ML estimates for known or invented materials (not first-principles results)

[an ML model of the study of a defect (r2SCAN, against HSE06's band edges)] AgCuHgSe4Sn [I-4], interstitial Li atom (remark: further charges may be stable): defect formation energy for a midgap Fermi level, minimized over the allowed atomic chemical potentials = 0.23 eV
[ML-r2SCAN+rVV10 with HSE06 band edges] Fm-3m SrO(100)/Cmcm Sr2Ta2O7(010), fit 2: VBM of the film relative to the substrate = 1.83 eV
[ML-DFT-r2SCAN] Ag6Sc2Y [C2/m]: elastic shear modulus = 30.4 GPa
[ML-DFT-r2SCAN] Rb2UGa2Se3O8 [P-1] (remark: without LO-TO splitting): highest optical phonon frequency at Γ = 861 cm^-1
[an ML model of a dielectric-dependent hybrid + SOC] Na0.5Ag0.5NbO3/Ba0.5Sr0.5TiO3 heterojunction, strained to SrHfO3 (001) (remark: this method failed a lab check): CBM of the second layer relative to the first layer = 0.32 eV
[ML-DFT-r2SCAN] Ga4Ni8V3W [Pm-3m], (111) face: E_surf = 2.06 J/m2
[ML-DFT-r2SCAN] a-Ni83Zr17 (remark: a learned potential made the glass): energy of formation from the elements = -0.18 eV/atom
[ML-r2SCAN with HSE06 band edges] Mg2Cu on 4H-SiC(0001) (remark: this method failed a lab check): n-type Schottky barrier height = 1.31 eV
[ML-DFT-r2SCAN] AlGa3Hf3 [Cmcm]: bulk elastic modulus = 129 GPa
[ML-HSE06 + SOC] Al0.6875Ga0.3125As/In0.875Al0.125P on InP(001) (remark: this method failed a lab check): VBM of the first layer relative to the second layer = 0.29 eV
[ML-DFT (LDA)] Cu3S4 [C2/m], (001) face: electron work function = 5.53 eV
[ML-r2SCAN with HSE06's shift] amorphous Si69Al20Y11 oxynitride with 22% N (remark: a learned potential made the glass; this method failed a lab check): predicted Tauc gap energy E_T = 5.43 eV
[ML-r2SCAN+rVV10 with HSE06 band edges] AgCuInTe4Tl [I-4], vacancy on the In sublattice, at the chemical potential limit most favorable to the defect (remark: further charges may be stable): formation energy with the Fermi level at midgap = 1.62 eV
[ML-HSE06 + SOC] In0.6875Ga0.3125As0.5Sb0.5/In0.875Al0.125As heterojunction, strained to GaAs (001) (remark: this method failed a lab check): CBM of the second layer relative to the first layer = -0.14 eV
[ML-DFT-r2SCAN] β-N2SZr2, (10-10) face, from the bulk band edges: E_vac − E_VBM = 5.43 eV
[ML-DFT-r2SCAN] Ac2F5La3S5 [Cmcm]: hole effective mass = 1.15 m_e
[ML-DFT-r2SCAN] Ga5Ir6Sc [Immm]: bulk elastic modulus = 234 GPa
[ML-DFT-r2SCAN] β-Ga2O3(100) contacted by NbB: γ_int = 0.97 J/m2
[ML-r2SCAN with HSE06's shift] amorphous Co63Al19Nb18 oxide (remark: a learned potential made the glass; this method failed a lab check): predicted Tauc gap energy E_T = 3.97 eV
[ML-HSE06 + SOC] Al0.4375Ga0.5625Sb/In0.375Al0.4375Ga0.1875Sb heterojunction, strained to GaSb (001) (remark: this method failed a lab check): VBM of the first layer relative to the second layer = -0.12 eV
[ML-r2SCAN+rVV10] non-crystalline ZnO-In2O3-SiO2-Ga2O3 (molar ratio 71.1:9.4:17.8:1.7) (remark: a learned potential made the glass): ρ = 5.23 g cm⁻³
[ML-DFT-r2SCAN] non-crystalline ZnO-Al2O3 (molar ratio 72.6:27.4) (remark: a learned potential made the glass): static dielectric constant ε_0 = 10.3
[ML-DFT-r2SCAN] amorphous SiO2/HfO2 with an oxide layer of 75% Ce and 25% Hg (remark: a learned potential made the glass; this method failed a lab check; the HfO2 is largely crystalline): threshold-voltage change (ΔV_TH) = -0.558 V
[ML-DFT-r2SCAN] NiPd2Cu5 [I4/mmm], neutral Ni vacancy, Ni-rich: defect formation energy = 0.97 eV
[ML-DFT-r2SCAN] BaMgTe2 [P3121]: ΔE_f = -1.52 eV/atom
[ML-r2SCAN with hybrid band edges] Ge0.9Y0.1O1.42N0.35/4H-SiC (remark: a learned potential made the glass; this method failed a lab check): electron tunneling barrier = -0.22 eV
[ML-DFT-HSE06] Ag3Ni3PtO8 [C2/m]: ΔE_f = -0.66 eV/atom
[ML-DFT-r2SCAN] non-crystalline SiO2-doped HfO2 (14 mol% SiO2) (remark: a learned potential made the glass): static dielectric constant ε_0 = 16.4
[ML-r2SCAN+rVV10] Fm-3m Ca(100) on P42/mnm ScTe2(110) (remark: this method failed a lab check): work of separation = 2.02 J/m2
[ML-r2SCAN+rVV10] Mg5Mo3O16S2 [P4/m]: static dielectric constant = 8.6
[ML-DFT-r2SCAN] CaGa2Rh4Si [R-3m], (0001) face: electron work function = 2.30 eV
[ML-r2SCAN+rVV10 with HSE06 band edges] R3m InSe(0001)/I4/mmm Ba2ZrO4(001): VBM of the film relative to the substrate = -0.31 eV